README: all listed values are machine-learned estimates of what the stated method would give and should not be cited as calculations or measurements. Some random noise has been added.

For a system consisting of Bᵢ–C_O in tetragonal STO, the surrogate HSE06 hybrid DFT E_bind (neutral pair from neutral constituents, positive means attraction) is about 3.79 eV.
[surrogate r2SCAN meta-GGA] The segregation energy (negative when the best interface site is more stable than a site inside the semiconductor) for Te on the Si sublattice at the Si(001) face beneath a layer of PdSn3 (remark: an idealized interface) is -2.30 eV.
At the surrogate HSE06 hybrid DFT level, the stepwise interstitial binding energy for one Cr atom in an interstitial position held at the dopant-decorated vacancy As2V in Si (silicon) (remark: all defects neutral) is 2.3 eV.
Surrogate r²SCAN+rVV10 work of separation (relaxed, with the impurity staying on whichever surface gives the lower energy) for a layer of Ru(0001) on a substrate of SiO2(101) (α-cristobalite structure) with 3.7 atoms/nm² of N sandwiched between them (remark: this method failed a lab check: a work of adhesion's change between two substrates): 0.3 J m⁻².
Method: surrogate r2SCAN meta-GGA; property: relaxed interfacial work of separation; structure: Ag(001) bonded to TaSi2(11-21) (C40 type) with 10.4 S atoms per square nanometre in between (remark: not checked against measurements); value: about 0.6 J m⁻².
For the segregation energy (minimum dopant energy over interface sites minus its energy within the semiconductor) of an interstitial Mn atom where WGe2 (MoSi2 type) meets Si(001) (remark: an idealized interface), surrogate r2SCAN meta-GGA yields -2.2 eV.
The surrogate HSE06 hybrid DFT result for the binding energy (cost of moving the two defects far apart, all species neutral) of B substituting for W immediately neighbouring a single B adatom in 1L WSe2 is 4.2 eV.
When the Au_i defect at the interface of Si(111) with an overlayer of Er (remark: an idealized interface) is treated with surrogate r2SCAN meta-GGA, the segregation energy (best interface site versus semiconductor bulk, negative values favour pile-up) is -3.4 eV.
In the surrogate r2SCAN meta-GGA description of substitutional C on the Si site at the buried interface of Gd5Si3-covered Si(111) (remark: an idealized interface), the interfacial dopant segregation energy is about -0.7 eV.
Turning to a Sc interstitial neighboring Sb at the Al position in AlN, the surrogate HSE06 hybrid DFT binding energy Eb for neutral pair from neutral constituents (energy released on pairing) amounts to about -0.3 eV.
Note on the Sn(100)-on-ZnO(10-10) (wurtzite type) interface carrying a sheet density of 1.2e15 O atoms per cm² (remark: this method failed a lab check: a work of adhesion's change between two substrates): film-substrate work of separation (including relaxation, with the impurity remaining on the surface where it is more stable) with surrogate r²SCAN+rVV10 is 0.8 J m⁻².
